Estimated by a model fitted to DFT

Task: estimate the surrogate HSE result for N on Si's site next to interstitial vanadium (V, which isn't a vacancy) in diamond cubic Si (Fd-3m).
Answer: E_b (N_Si (q = -1) + vanadium_i (q = +1) ⇌ (N_Si-vanadium_i) (q = 0), positive = bound) 2.27 eV